Machine-learning estimates, not calculations

According to surrogate DFT-HSE06, the Co–N complex (Co_i–N_i) in m-hafnium oxide (remark: shallow levels aren't counted) has a transition level above valence band (+3/+2) of 1.7 eV.